Q: What does ML-r2SCAN+rVV10 give for KCuInBr₃ [P2₁/m]?
A: The distance to the next valence band is 0.02 eV.

Q: What does ML-r2SCAN+rVV10 give for RbCeCl₅ [C2/c]?
A: The distance to the next valence band is 0.01 eV.

Q: What does ML-r2SCAN+rVV10 give for CsK2Ge2I7 [C2/m]?
A: The distance to the next valence band is 0.40 eV.

Task: estimate the ML-DFT (r2SCAN) result for BiCaO₂F [P4mm].
Answer: distance to the next valence band 1.28 eV

Task: estimate the ML-DFT (r2SCAN) result for Ra2YAsO6 [C2/m].
Answer: distance to the next valence band 0.00 eV

Task: estimate the ML-DFT (r2SCAN) result for Y₂(SO₃)₃ [P1̄].
Answer: distance to the next valence band 0.06 eV

Q: What does ML-r2SCAN+rVV10 give for B₁₇P₃H₁₆N [P6₃/mmc]?
A: The distance to the next valence band is 0.00 eV.

Q: What does ML-r2SCAN+U give for Ga₂SnF₈ [C2/m]?
A: The distance to the next valence band is 1.85 eV.

Task: estimate the ML-r2SCAN+rVV10 result for B₁₁H₁₃BrTe [P4/nmm].
Answer: distance to the next valence band 0.00 eV

Task: estimate the ML-DFT (r2SCAN) result for GdHfNF₁₀ [I4̄2m].
Answer: distance to the next valence band 0.00 eV

Task: estimate the ML-r2SCAN+rVV10 result for SrIn2Se4 [I422].
Answer: distance to the next valence band 0.00 eV

Task: estimate the ML-r2SCAN+rVV10 result for C₃H₁₆Zn₂N₂O₁₄S₃ [P1̄].
Answer: distance to the next valence band 0.02 eV